Neural-network predictions.

ML-r2SCAN+rVV10 with HSE06 band edges run on SnSb2Te4(0001)/ThNiSn(100) heterojunction finished: valence offset (film less substrate) = 0.06 eV
ML-HSE06 with spin–orbit coupling run on GaAs1−xSbx (x = 0.125)/AlxGa1−xAs (x = 0.375) heterojunction, pseudomorphic on In0.375Al0.625As(001) (remark: this method failed a lab check) finished: electron barrier from the first layer into the second = 0.36 eV
ML-HSE06 run on Sn6N5 (tin nitride) [#167] finished: estimated band gap = 0.00 eV
ML-HSE06 run on Li2MgSiS4 [#121], Mg antisite on the Si site (remark: further charges may be stable) finished: transition level above valence band (0/-1) = 1.17 eV
ML-r2SCAN run on BaY3(GeTe3)4 [#155] finished: formation energy = -0.85 eV per atom
ML-r2SCAN+rVV10 run on Sr2LaAlO5 [Fmmm] finished: estimated band gap = 3.79 eV
ML-r2SCAN+rVV10 with HSE06 band edges run on Au3NbTe4 (gold niobium telluride) [#215], Nb vacancy defect, in the growth that favours it most (remark: further charges may be stable) finished: formation energy with Fermi level in mid gap = 1.82 eV
ML-r2SCAN+rVV10 with HSE06 band edges run on 1L SnSe2 in contact with MoSi2(110) (remark: this method failed a lab check) finished: electron barrier = 0.10 eV
ML-r2SCAN run on amorphous 58.7Al2O3-41.3ZrO2 (mol%) (remark: a learned potential made the glass) finished: static dielectric constant = 12.4
an ML model of a dielectric-dependent hybrid with spin–orbit coupling run on Ba0.5Pb0.5Hf0.5Ti0.5O3/LaxBi1−xInO3 (x = 0.5) heterojunction, pseudomorphic on Ba0.5Pb0.5Hf0.5Ti0.5O3(001) (remark: this method failed a lab check) finished: hole barrier from the first layer into the second = -0.20 eV
ML-r2SCAN+rVV10 run on K2HgSnTe4 (potassium mercury tin telluride) [#82], neutral K vacancy defect, K-rich finished: formation energy = 2.93 eV
ML-r2SCAN+rVV10 run on 4H SiC(10-10) covered by CuAu3(100) (remark: this method failed a lab check) finished: work of separation = 2.96 J/m²
ML-r2SCAN+rVV10 run on amorphous 79.5SiO2-15.7Ta2O5-4.8La2O3 (mol%) (remark: a learned potential made the glass) finished: formation energy = -3.04 eV/atom
ML-r2SCAN+D3 run on a-Ge26As11Se63 (remark: a learned potential made the glass) finished: estimated gap without tail states = 1.69 eV
ML-r2SCAN on a learned potential's paths run on BeS (beryllium sulfide) [#216], S vacancy migration, ion charge: -2, path: the easiest finished: migration barrier = 2.48 eV
an ML model of the study of adsorption in HSE06+D4 (starting from r2SCAN's structures) run on Ga4CoSiB2(001) surface [#140] finished: adsorption energy of H by HSE06+D4 = -0.37 eV
ML-r2SCAN with HSE06 band edges run on Ag3Sb deposited on BAs(001) (remark: this method failed a lab check) finished: electron barrier = 1.43 eV
ML-r2SCAN+rVV10 run on PbGeI4 [#12] finished: hole mass = 0.88 m_e
ML-r2SCAN run on Ir2GeAs(121) surface [#26] finished: work function = 4.97 eV
ML-r2SCAN+rVV10 run on InTe9H20C22N3O6 [#12] finished: mean electron effective mass = 1.43 electron masses
ML-r2SCAN+rVV10 run on Tb4TeSe3 [P63/mmc] finished: shear modulus = 39.5 GPa
ML-r2SCAN0 run on Ba3In4O9 [R-3m] finished: electronic permittivity = 3.81
ML-r2SCAN run on Ca3N2 (calcium nitride) [#12], (100)-oriented surface finished: surface energy = 0.73 J/m²
ML-r2SCAN+rVV10 run on amorphous 71ZrO2-29SrO (mol%) (remark: a learned potential made the glass) finished: formation energy = -3.59 eV/atom